{"formula": "SrRh2Ga5(011) slab", "sg": "Immm", "xc": "ML-DFT-PBEsol", "surface energy σ [J m-2]": 1.07}
{"formula": "Lu6In8TeSe(102) slab", "sg": "I-42m", "xc": "ML-r2SCAN+rVV10", "surface energy σ [J m-2]": 1.03}
{"formula": "Ba9Sr4Mg2Sb4(20-1) slab", "sg": "Pm", "xc": "ML-DFT-r2SCAN", "surface energy σ [J m-2]": 0.39}
{"formula": "Lu3SnN(111) slab", "sg": "Pm-3m", "xc": "ML-DFT-r2SCAN", "surface energy σ [J m-2]": 1.21}
{"formula": "Y6Pd2BC(100) slab", "sg": "Fm-3m", "xc": "ML-DFT-r2SCAN", "surface energy σ [J m-2]": 1.09}
{"formula": "RhPdAuSn", "sg": "Pmmm", "case": "(114) surface", "xc": "ML-DFT-r2SCAN", "surface energy σ [J m-2]": 1.32}
{"formula": "Mg2Ag7(111) slab", "sg": "Cmcm", "xc": "ML-DFT-r2SCAN", "surface energy σ [J m-2]": 0.99}
{"formula": "Zr4Zn2N", "sg": "Fd-3m", "case": "(100) surface", "xc": "ML-r2SCAN+rVV10", "surface energy σ [J m-2]": 2.18}
{"formula": "Zr9Se2(111) slab", "sg": "I4_1/amd", "xc": "ML-DFT-r2SCAN", "surface energy σ [J m-2]": 1.58}
{"formula": "Ca3AgZn8", "sg": "R3m", "case": "(01-12) surface", "xc": "ML-DFT-r2SCAN", "surface energy σ [J m-2]": 0.89}
{"formula": "Sc5Sb4Te(111) slab", "sg": "C2/m", "xc": "ML-r2SCAN+rVV10", "surface energy σ [J m-2]": 0.81}
{"formula": "BeZn6Fe4Ir6Au4", "sg": "Cc", "case": "(101) surface", "xc": "ML-DFT-r2SCAN", "surface energy σ [J m-2]": 1.62}
{"formula": "MnSbS2(0001) slab", "sg": "R-3m", "xc": "ML-r2SCAN+D4", "surface energy σ [J m-2]": 0.28}
{"formula": "Zr2Pt3Hf2(011) slab", "sg": "Ibam", "xc": "ML-DFT-r2SCAN", "surface energy σ [J m-2]": 1.89}
{"formula": "YScO3", "sg": "R-3", "case": "(21-31) surface", "xc": "ML-DFT-r2SCAN", "surface energy σ [J m-2]": 1.42}
{"formula": "MgZn4O5(0001) slab", "sg": "P3m1", "xc": "ML-r2SCAN+rVV10", "surface energy σ [J m-2]": 1.42}